Surrogate-model predictions

With ML-predicted r2SCAN+rVV10, we obtain for Ca3SnO(100)/InI(010) an ideal work of separation (W_sep) of 0.64 J/m2. With ML-predicted r2SCAN+rVV10, we obtain for P4/mmm NbIr(101) on P63/mmc Ta2GaC(0001) an ideal work of separation (W_sep) of 5.22 J/m2. With ML-predicted r2SCAN+rVV10, we obtain for F-43m TiPtSn(110) on Cmcm SnSe(010) an ideal work of separation (W_sep) of 1.51 J/m2. Calculations on MgTe(11-20)/Rb2S3(010) with ML-predicted r2SCAN+rVV10 yield an ideal work of separation (W_sep) of 0.46 J/m2. With ML-predicted r2SCAN+rVV10, we obtain for BaNb4O6(100)/TlBr(110) (remark: this method failed a lab check: work of separation) an ideal work of separation (W_sep) of 0.92 J/m2. Calculations on SrHCl(001)/tetragonal ZrO2(001) with ML-predicted r2SCAN+rVV10 yield an ideal work of separation (W_sep) of 0.26 J/m2. Calculations on Pnma TlAgTe(101) on C2/m As2Te3(100) with ML-predicted r2SCAN+rVV10 yield an ideal work of separation (W_sep) of 0.29 J/m2. With ML-predicted r2SCAN+rVV10, we obtain for cubic SrZrO3(110)/Co3O4(110) an ideal work of separation (W_sep) of 2.57 J/m2. Calculations on the Sc-ended ScB2(11−21)/La(001) interface with ML-predicted r2SCAN+rVV10 (remark: this method has passed no lab check, and failed one on pairs that react) yield a separation work of 1.88 J/m2. Calculations on HfGe2(001)/Nb3Sn(100) with ML-predicted r2SCAN+rVV10 yield an ideal work of separation (W_sep) of 2.95 J/m2. With ML-predicted r2SCAN+rVV10, we obtain for P-6m2 MoP(0001) on C2/c Cu6Sn5(110) an ideal work of separation (W_sep) of 3.62 J/m2. Calculations on I4/mmm TiGa3(101) on Pbcm PbO(100) with ML-predicted r2SCAN+rVV10 (remark: this method failed a lab check: work of separation) yield an ideal work of separation (W_sep) of 0.47 J/m2. Calculations on Ni3S2(21-31)/Mg(10-11) with ML-predicted r2SCAN+rVV10 yield an ideal work of separation (W_sep) of 1.54 J/m2. With ML-predicted r2SCAN+rVV10, we obtain for the rutile-structured SiO2(100)/Sr(001) interface (remark: this method failed a lab check: a work of adhesion's change between two substrates) a separation work of 0.87 J/m2. With ML-predicted r2SCAN+rVV10, we obtain for WN(10-10)/LaCd(111) an ideal work of separation (W_sep) of 2.15 J/m2. With ML-predicted r2SCAN+rVV10, we obtain for Pm-3m CuAu3(110) on Fm-3m Al(111) an ideal work of separation (W_sep) of 2.7 J/m2. With ML-predicted r2SCAN+rVV10, we obtain for P63/mmc MoS2(0001) on F-43m ZnSe(110) an ideal work of separation (W_sep) of 0.25 J/m2. Calculations on InGaO3(0001)/SrGd2O4(100) with ML-predicted r2SCAN+rVV10 yield an ideal work of separation (W_sep) of 2.1 J/m2. With ML-predicted r2SCAN+rVV10, we obtain for I4/mmm TiH2(101) on Pbcn Mo2C(010) an ideal work of separation (W_sep) of 3.43 J/m2. With ML-predicted r2SCAN+rVV10, we obtain for MoP(10-11)/CaO(100) (remark: this method failed a lab check: work of separation) an ideal work of separation (W_sep) of 1.13 J/m2. Calculations on ZrTe(10-11)/Pd2Ge(11-21) with ML-predicted r2SCAN+rVV10 yield an ideal work of separation (W_sep) of 2.66 J/m2. Calculations on LaScO3(001)/SrHfO3(001) with ML-predicted r2SCAN+rVV10 yield an ideal work of separation (W_sep) of 3.42 J/m2. Calculations on Mo2N(100)/NiSi2(110) with ML-predicted r2SCAN+rVV10 yield an ideal work of separation (W_sep) of 2.93 J/m2. With ML-predicted r2SCAN+rVV10, we obtain for Ho2O3(110)/Dy2O3(110) an ideal work of separation (W_sep) of 2.78 J/m2.